Output of a DFT surrogate for materials that may not exist:

With ML-HSE06+SOC, we obtain for the AlSb/Cd0.875Hg0.125S0.3125Se0.6875 interface (substrate: InP(001)) (remark: this method failed a lab check) a conduction band discontinuity ΔE_c (positive if higher in Cd0.875Hg0.125S0.3125Se0.6875) of -1.13 eV. With ML-r²SCAN+rVV10, we obtain for the orthorhombic CrB (010)/tetragonal ZrO2 (001) interface (remark: this method failed a lab check) a separation work of 2.38 J m-2. Calculations on Y6PTe5 [C2/m] with ML-r²SCAN+rVV10 yield a shear modulus of elasticity of 36.6 GPa. Calculations on ordered Ba0.75Ca0.25O [Pm-3m] with ML-r²SCANh yield a static ε_r of 68. With ML-DFT-r2SCAN, we obtain for melt-quenched amorphous Co-B-Si (39 at.% B and 18 at.% Si, balance Co) (remark: a learned potential made the glass; the modulus is about 15% above a fully relaxed glass's) a Young's modulus of elasticity of 210 GPa. Calculations on Mg4TiPt5 [P4/mmm] with ML-DFT-r2SCAN yield an estimated E_g of 0.00 eV. Calculations on a-Al-Y-Fe (13 at.% Y and 11 at.% Fe, balance Al) with ML-DFT-r2SCAN (remark: a learned potential made the glass) yield an E_form of -0.09 eV/atom. Calculations on melt-quenched amorphous Si15.8W11.1Zr3.5Al1.3O57.4N10.9 with ML-DFT-r2SCAN (remark: a learned potential made the glass) yield a static dielectric constant of 7.9. With ML-r²SCAN with HSE06 band edges, we obtain for the Mo3Ga/AlN (10-10) interface (remark: this method failed a lab check) an electron injection barrier of 2.63 eV. With ML-r²SCAN+rVV10, we obtain for YGaTe3(010) surface [Cmc21] an IP of 5.53 eV. With an ML model of the study of adsorption in HSE06 (starting from r²SCAN's structures), we obtain for Ru7GeO16(010) surface [Immm] an adsorption energy E_ads of N at the HSE06 level of 1.45 eV. Calculations on La(HF)(BF4)2F [P21/m] with ML-DFT-r2SCAN yield a bulk modulus B_0 of 36.1 GPa. Calculations on Cs2NaAsO4 [P21/m] with ML-DFT-HSE06 yield an ε_∞ of 2.63. Calculations on Y2CSe(10-11) surface [P63/mmc] with ML-DFT-r2SCAN yield an IP of 3.74 eV. With ML-r²SCAN+U, we obtain for BaSr3TlAg3Cl12 [P1] a valence-band hole effective mass of 3.3 m0. Calculations on Nd12ZnHgSe16(310) surface [C2221] with ML-RPBE yield a DFT (RPBE) adsorption energy for Cl* of -1.86 eV. Calculations on LaSiAsPH [Pca21] with ML-DFT-HSE06 yield an estimated E_g of 0.89 eV. With ML-HSE06+SOC, we obtain for In0.8125Ga0.1875As0.1875P0.8125/In0.0625Al0.9375As0.3125Sb0.6875 on GaP0.25Sb0.75(110) (remark: this method failed a lab check) a conduction band discontinuity ΔE_c (positive if higher in In0.0625Al0.9375As0.3125Sb0.6875) of 0.77 eV. With ML-DFT-r2SCAN, we obtain for MgWO4(010) surface [P2/c] (from the bulk band edges) an IP of 7.25 eV. With ML-r²SCAN+rVV10 with HSE06 band edges, we obtain for substitutional Mn on the Al site (MnAl) in Cu2Al2Te3S [C2] (in the growth that favours it most) (remark: further charges may be stable) a defect formation energy E^f for a mid-gap Fermi level of -0.04 eV. Calculations on Rb4ThO4 [C2/m] with ML-r²SCAN+rVV10 yield a formation energy per atom of -2.21 eV/atom. Calculations on Cs2RbGdF6 [Fm-3m] with ML-r²SCAN+rVV10 yield a valence-band hole effective mass of 9.0 m0. Calculations on substitutional Ga on the As site (GaAs) in BeAlAsS [R3m] (in the growth that favours it most) with ML-r²SCAN with HSE06 band edges (remark: further charges may be stable) yield a defect formation energy E^f for a mid-gap Fermi level of 2.20 eV. With ML-r²SCAN+rVV10, we obtain for YAlTe3(150) surface [Cmc21] an IP of 5.55 eV. Calculations on PtGe2 on ZnS(001) with ML-r²SCAN with HSE06 band edges (remark: this method failed a lab check) yield an electron injection barrier of 1.61 eV. Calculations on CaAsZn8Sn2 [P6/mmm] with ML-DFT-r2SCAN yield a plasma frequency ω_p of 5.43 eV. With ML-DFT-HSE06, we obtain for Sc4O3N2(310) surface [Cmcm] (from the bulk band edges) an IP of 4.92 eV. With ML-DFT-HSE06, we obtain for Sc5Al3P3 [P3m1] an estimated E_g of 0.00 eV. Calculations on Va_Pd migration in Pd3Sn4 [C2/m] (path: the easiest) with ML-r²SCAN on a learned potential's paths yield a diffusion energy barrier of 1.14 eV. Calculations on ScAg4 on AlGaN2(000-1) with ML-r²SCAN with HSE06 band edges (remark: this method failed a lab check) yield an electron injection barrier of 1.76 eV. Calculations on amorphous Mg71Mo29 oxynitride with 43% N with ML-r²SCAN with HSE06's shift (remark: a learned potential made the glass; this method failed a lab check) yield an estimated E_Tauc of 3.31 eV. Calculations on melt-quenched amorphous Se-S (12 at.% S, balance Se) with ML-r²SCAN+rVV10 (remark: a learned potential made the glass) yield a density (d) of 3.94 g cm⁻³.